These calculated values have been blurred a little, so none is exact

formula & symmetry & case & functional & binding energy for Sb_Ge(+1) + H_i(-1) → Sb_Ge–H_i(0) [eV] \\
\hline
diamond-cubic Ge & Fd-3m & Sb_Ge-H_i complex & approximate HSE06 & 1.22 \\